# A fitted model's guesses for possibly hypothetical materials (not simulated directly)

When ZnTe(100) (F-43m) grown on AlB<sub>2</sub>(0001) (P6/mmm), lattice match 2 is calculated with ML-r2SCAN+rVV10 (remark: this method failed a lab check), the work of separation is 0.98 J/m².

When MoO<sub>3</sub>(100) (Pnma) grown on CoAl(111) (Pm-3m) is calculated with ML-r2SCAN+rVV10 (remark: this method failed a lab check), the work of separation is 2.34 J/m².

When Fm-3m AgBr(100) on Cmcm Ca3VN3(100) is calculated with ML-r2SCAN+rVV10 (remark: this method failed a lab check), the work of separation is 1.18 J/m².

We ran ML-r2SCAN+rVV10 on CrGeTe<sub>3</sub>(0001) (R-3) grown on TiN(100) (Fm-3m) (remark: this method failed a lab check) and found that its work of separation is 0.80 J/m².

We ran ML-r2SCAN+rVV10 on SiO<sub>2</sub>(10-10) (P3<sub>2</sub>21) grown on Y<sub>2</sub>SiO<sub>5</sub>(10-1) (C2/c) (remark: this method failed a lab check) and found that its work of separation is 2.69 J/m².

We ran ML-r2SCAN+rVV10 on Fd-3m LaRh2(100) on Pnma Ir3Si4(100) (remark: this method failed a lab check) and found that its work of separation is 3.95 J/m².

We ran ML-r2SCAN+rVV10 on Pm-3m Mg3NF3(100) on P63/mmc La(0001) (remark: this method failed a lab check) and found that its work of separation is 1.10 J/m².

We ran ML-r2SCAN+rVV10 on P-6m2 NbN(10-10) on P4/mmm TaRu(101) (remark: this method failed a lab check) and found that its work of separation is 3.74 J/m².

When P63/mmc WS2(0001) on R-3c Al6Ge5(11-20) is calculated with ML-r2SCAN+rVV10 (remark: this method failed a lab check), the work of separation is 0.32 J/m².

When Au(100) (Fm-3m) grown on CuAlSe<sub>2</sub>(101) (I-42d) is calculated with ML-r2SCAN+rVV10 (remark: this method failed a lab check), the work of separation is 1.10 J/m².

When Ni<sub>3</sub>Sn<sub>4</sub>(20-1) (C2/m) grown on Au(111) (Fm-3m) is calculated with ML-r2SCAN+rVV10 (remark: this method failed a lab check), the work of separation is 2.13 J/m².

When I4/mmm Mn3Ga(001) on P-3m1 MgBe2N2(10-11) is calculated with ML-r2SCAN+rVV10 (remark: this method failed a lab check), the work of separation is 1.14 J/m².

When MgAl<sub>2</sub>O<sub>4</sub>(100) (Fd-3m) grown on SiGe(110) (F-43m) is calculated with ML-r2SCAN+rVV10 (remark: this method failed a lab check), the work of separation is 2.10 J/m².

When PtGe<sub>2</sub>(110) (Pnnm) grown on MgGeAs<sub>2</sub>(110) (I-42d), lattice match 2 is calculated with ML-r2SCAN+rVV10 (remark: this method failed a lab check), the work of separation is 1.15 J/m².

We ran ML-r2SCAN+rVV10 on Pnma Ir2Si(100) on Fm-3m PbSe(111) (remark: this method failed a lab check) and found that its work of separation is 1.91 J/m².

We ran ML-r2SCAN+rVV10 on C2/c Nb2O5(111) on F-43m GaAs(111)B (remark: this method failed a lab check) and found that its work of separation is 0.81 J/m².

When TiN(100) (Fm-3m) grown on Au(111) (Fm-3m) is calculated with ML-r2SCAN+rVV10 (remark: this method failed a lab check), the work of separation is 1.58 J/m².

We ran ML-r2SCAN+rVV10 on AlNbO<sub>4</sub>(001) (C2/m) grown on InSe(0001) (R3m) (remark: this method failed a lab check) and found that its work of separation is 0.28 J/m².

We ran ML-r2SCAN+rVV10 on W<sub>2</sub>B(001) (I4/mcm) grown on Ge(100) (Fd-3m) (remark: this method failed a lab check) and found that its work of separation is 3.50 J/m².

We ran ML-r2SCAN+rVV10 on P63/mmc PtSb(10-10) on Fd-3m ZnAl2O4(100) (remark: this method failed a lab check) and found that its work of separation is 1.11 J/m².

We ran ML-r2SCAN+rVV10 on P42/mnm MoO2(100) on Ccce AuSn4(001) (remark: this method failed a lab check) and found that its work of separation is 0.64 J/m².

When SmRh(110) (Pm-3m) grown on ZnTe(110) (F-43m), lattice match 2 is calculated with ML-r2SCAN+rVV10 (remark: this method failed a lab check), the work of separation is 1.56 J/m².

When V<sub>2</sub>AlC(0001) (P6<sub>3</sub>/mmc) grown on TaN(10-10) (P-62m), lattice match 4 is calculated with ML-r2SCAN+rVV10 (remark: this method failed a lab check), the work of separation is 4.95 J/m².

When C2/m Nb2Se(100) on R-3c InBO3(10-11) is calculated with ML-r2SCAN+rVV10 (remark: this method failed a lab check), the work of separation is 1.37 J/m².

When Pnma PtGe(001) on I4mm BaSrTi2O6(110) [perovskite (100)] is calculated with ML-r2SCAN+rVV10 (remark: this method failed a lab check), the work of separation is 1.17 J/m².

When TiSi(110) (Pnma) grown on BaZnO<sub>2</sub>(01-12) (P3<sub>1</sub>21) is calculated with ML-r2SCAN+rVV10 (remark: this method failed a lab check), the work of separation is 2.01 J/m².

We ran ML-r2SCAN+rVV10 on RbTmO<sub>2</sub>(10-11) (R-3m) grown on InSb(111)A (F-43m) (remark: this method failed a lab check) and found that its work of separation is 0.68 J/m².

When ScAuSn(110) (F-43m) grown on BaAu<sub>2</sub>P<sub>4</sub>(001) (Fddd) is calculated with ML-r2SCAN+rVV10 (remark: this method failed a lab check), the work of separation is 1.92 J/m².

When Cmcm ZrGe2(010) on R-3 CaPtF6(01-12) is calculated with ML-r2SCAN+rVV10 (remark: this method failed a lab check), the work of separation is 3.41 J/m².

When I4/mmm Ca4As2O(001) on Fm-3m ZrO2(111) is calculated with ML-r2SCAN+rVV10 (remark: this method failed a lab check), the work of separation is 0.76 J/m².

We ran ML-r2SCAN+rVV10 on HfO<sub>2</sub>(111) (Fm-3m) grown on ThO<sub>2</sub>(111) (Fm-3m), lattice match 2 (remark: this method failed a lab check) and found that its work of separation is 2.33 J/m².

When TlCl(100) (Pm-3m) grown on TaN(100) (Fm-3m), lattice match 2 is calculated with ML-r2SCAN+rVV10 (remark: this method failed a lab check), the work of separation is 0.52 J/m².